All results below come from a machine-learned surrogate that estimates what the named method would give; none is a calculation or measurement. Some random noise has been added.

Next is a pair made of F on the O site and an interstitial C atom in cubic In$_2$O$_3$, where ML-predicted DFT-HSE06 puts the binding energy of the complex (neutral defects, energy released on pairing) at 0.1 eV.
System: the Cl–As complex (Clᵢ–As_Te) in ZnTe; functional: ML-predicted DFT-HSE06; binding energy (neutral defects, isolated defects minus complex): 1.5 eV.
Within the ML-predicted DFT-HSE06 approximation, the E_b (positive = bound) for neutral pair from neutral constituents for Mg on the In site paired with Nb on the In site in bixbyite indium(III) oxide takes the value 3.0 eV.
Based on ML-predicted DFT-HSE06, the binding energy (positive if they attract) (between neutral defects) for an interstitial B atom adjacent to an Al-for-In substitution in bixbyite indium oxide (#206) is estimated at 0.8 eV.
According to ML-predicted DFT-HSE06, the Eb for neutral pair from neutral constituents (isolated defects minus complex) for an In vacancy defect adjacent to Mo substituting for In in CuAu-I ordered In0.5Ga0.5As (compositionally ordered alloy) equals 0.4 eV.
